Surrogate-model predictions

## CoAl(110) on TaN-ended TaN(10−11) (tungsten carbide structure)
estimated r2SCAN+rVV10 results
remark: this method has passed no lab check, and failed one on pairs that react
work of separation W_sep: 3.42 J/m2

## Pm-3m LuPd(100)/P-3m1 ZrSe2(0001) interface
estimated r2SCAN+rVV10 results
remark: this method failed a lab check: work of separation
work of separation W_sep: 2.19 J/m2

## I-42d MgGeP2(110)/P4/nmm LaSF(001) interface
estimated r2SCAN+rVV10 results
work of separation W_sep: 0.77 J/m2

## Pa-3 PdSb2(110)/Fd-3m LuRh2(110) interface
estimated r2SCAN+rVV10 results
work of separation W_sep: 3.08 J/m2